Machine-learning estimates, not calculations

Within ML-estimated r2SCAN+rVV10, hexagonal TaS2(0001) deposited on cubic Pd3Sn(100) is found to have a work of separation per unit area of 1.89 J m-2. Within ML-estimated r2SCAN+rVV10, fcc Co(110) deposited on orthorhombic Sn2S3(001) (remark: this method failed a lab check: work of separation) is found to have a work of separation per unit area of 2.07 J m-2. Fm-3m NiSi2(111) on Fm-3m ScAs(100) was studied in ML-estimated r2SCAN+rVV10, where its work of separation per unit area equals 1.12 J m-2. N-terminated Ti3AlN(111) (antiperovskite structure) covered by Nb(110) was studied in ML-estimated r2SCAN+rVV10 (remark: this method has passed no lab check, and failed one on pairs that react), where its interface separation energy equals 4.44 J m-2.